Machine-learning estimates, not calculations

compound  theory  remark  result
P-3m1 PtSe2(0001) on Pm-3m MgPd(111)  estimated r²SCAN+rVV10  -  work of separation (WoS) 1.31 J/m²
GaSb(100) covered by CaHBr(001)  estimated r²SCAN+rVV10  -  work of separation (WoS) 0.16 J/m²
Os(0001) on TiO2(001) (brookite structure)  estimated r²SCAN+rVV10  this method failed a lab check: a work of adhesion's change between two substrates  interfacial cleavage energy 1.48 J/m²
Rb2O(111) covered by Ni3Si(110)  estimated r²SCAN+rVV10  this method failed a lab check: work of separation  work of separation (WoS) 0.65 J/m²